Output of a DFT surrogate for known or invented materials (not simulated directly)

compound  space group  functional  result
GeWTi6  P4/mmm  ML-DFT-r2SCAN  reflectance (550 nm) 53.4 %
HgScInS4  R-3m  ML-r2SCAN + spin-orbit coupling  r2SCAN gap with the coupling 0.91 eV